Compound  Space group  Theory  Formation energy [eV/atom]
Zn<sub>4</sub>Y<sub>7</sub>Ca<sub>3</sub>Sr  R3m, #160  ML-r²SCAN  -0.1